Estimated by a model fitted to DFT

Within estimated hybrid DFT (HSE06), Mg on C's site next to interstitial Ni in C [Fd-3m] is found to have a binding energy (Mg_{C}′ + Niᵢ• -> (Mg_{C}–Niᵢ)×, positive means attraction) of 4.17 eV.